Surrogate-model predictions

Crystal & Theory & Remark & Ideal work of separation (W_sep) [J/m2] \\
\hline
tetragonal W₂B(101)/trigonal CaMg₂Sb₂(10-11) junction & surrogate r2SCAN+rVV10 & this method failed a lab check: work of separation & 2.07 \\
face-centered cubic Al(100)/tetragonal Zr₅Te₄(100) junction & surrogate r2SCAN+rVV10 & - & 0.68 \\